Estimated by a model fitted to DFT

ferroelectric orthorhombic HfO$_2$, Zr$_{\mathrm{Hf}}$-Nb$_{\mathrm{Hf}}$ associate; surrogate HSE06 hybrid DFT; binding energy (positive if they attract) (Nb_Hf(-1) + Zr_Hf(0) → Nb_Hf–Zr_Hf(-1)): 0.01 eV